Estimates, from a fitted model

For each compound: ML-estimated lattice contribution to the thermal conductivity [W m⁻¹ K⁻¹]; ML-estimated thermal conductivity [W/(m K)]
ErGa2Mn6Ni7 | 6.6, 12.8
La0.7565Ho0.1335Fe4Sb12.02 | 1.33, 1.67
Zn0.02Ga0.99P0.98Se0.01 | 46.3, 41.2
Cd0.9Zn0.1Ni1.75Sb | 1.86, 33.0
RuGe0.37Sb2Te0.63 | 1.76, 2.27
NbIrIn (F-43m, #216) | 6.1, 7.0
CaLiSb | 2.39, 2.97
GeSb2S4 | 0.95, 1.04
YbCd2Zn2 | 2.16, 36.5
ScZn2S2 | 3.93, 3.42
K2AgO | 1.37, 1.44
Nd0.663Pd0.187Fe4Sb12 | 1.15, 1.46
Cs3FeGe4 | 0.68, 0.81
AlSb0.8Bi0.2 | 14.0, 11.5
CsNi2Te2 | 1.43, 4.84
Ho4In21Pd10 | 1.57, 26.4